Approximate values from a learned model for materials that may not exist (not first-principles results).

ML-r2SCAN predicts that an isolated As impurity in Ru (space group P6_3/mmc, #194) has an impurity solution energy relative to its pure element of 0.7 eV.
ML-r2SCAN gives the (011) facet of Hg2Te3 (space group Pnma, #62) an ionization energy of 5.0 eV.
ML-r2SCAN+rVV10 gives P-6m2 MoP(10-10) on I4/mcm W5Si3(110) (remark: this method failed a lab check) an ideal work of separation of 3.9 J/m2.
ML-optB86b-vdW predicts that Pt3Pd2Cr (space group P4/mmm) has a predicted bandgap energy of 0.0 eV.
ML-r2SCAN predicts that Pt2CuAu (space group C2/m, #12) has a predicted bandgap energy of 0.0 eV.
ML-r2SCAN gives Cs2HfO2(O2) (space group Cmcm, #63) a G-modulus of 14 GPa.
ML-HSE06 predicts that a S vacancy defect in HfSnS3 (space group Pnma, #62) (remark: further charges may be stable) has a (-/0) acceptor level above the valence band of 1.4 eV.
ML-r2SCAN+rVV10 with HSE06 band edges gives P-1 In4Sn3O12(001) on Fm-3m Cs2SnCl6(100) a valence band step from Cs2SnCl6 to In4Sn3O12 of -0.2 eV.
ML-r2SCAN with HSE06 band edges gives Lu3Si5 in contact with β-Ga2O3(-201) (remark: this method failed a lab check) an Ec − EF at the interface of -0.4 eV.
ML-r2SCAN predicts that the (101) surface of Li2AlIn3B2F14 (space group P1) has a surface energy σ of 0.2 J/m2.
ML-r2SCAN+rVV10 predicts that Rb2Na2CoNiI4Cl4 (space group P-1, #2) has a hole effective mass of 2.6 m_e.
ML-r2SCAN gives Cs3InGa8 (space group I-4m2) a conduction-band effective mass of 0.22 m_e.
ML-r2SCAN predicts that LuScFe6O12 (space group Pbca, #61) has a static εr of 23.
ML-r2SCAN predicts that La2Ni3InGe4 (space group R-3, #148) has an intraband plasma energy at the r2SCAN level of 3.6 eV.
ML-r2SCAN+rVV10 gives C15H14N2OS2 (space group P-1, #2) a conduction-band effective mass of 6 m_e.
ML-HSE06 predicts that Ag2MgZn3Ga2S8 (space group P1) has a high-frequency dielectric constant of 5.2.
ML-r2SCAN+rVV10 gives K6AmGa3N4 (space group R-3m, #166) a predicted bandgap energy of 0.0 eV.
ML-PBEsol gives the (11-20) surface of YAg2Al (space group P63/mmc) a work function of 4.1 eV.
ML-r2SCAN+U gives Fr2NaVOF5 (space group I4mm) a conduction-band effective mass of 19 m_e.
ML-r2SCAN+rVV10 gives the (210) facet of Ag2HgSnS4 (space group Pmn2_1, #31) an ionization energy of 5.8 eV.
ML-r2SCAN+rVV10 predicts that Pt3Sn(111) on a C-terminated tungsten carbide-structured MoC(0001) substrate (remark: this method failed a lab check) has an ideal work of separation of 3.8 J/m2.
ML-HSE06 gives Ac6Al2SiSe14 (space group P3, #143) a predicted bandgap energy of 2.7 eV.
ML-r2SCAN+rVV10 with HSE06 band edges predicts that a Fe dopant on an Al site in ordered Ga0.75Al0.25Sb (space group P-43m, #215) (Δμ at the growth limit of lowest defect ΔHf) (remark: further charges may be stable) has a formation energy (EF = Eg/2) of 1.3 eV.
ML-r2SCAN predicts that Sc4Bi3Se (space group Cmmm) has a room-temperature resistivity of 32 micro-ohm cm.